{"compound": "monolayer MoTe2 on Sn(100)", "method": "ML-r2SCAN+rVV10 with HSE06 band edges", "remark": "this method failed a lab check", "electron Schottky barrier [eV]": 0.56}
{"compound": "monolayer PtS2 on Ti3C2Cl2", "method": "ML-r2SCAN+rVV10 with HSE06 band edges", "remark": "this method failed a lab check", "electron Schottky barrier [eV]": 0.45}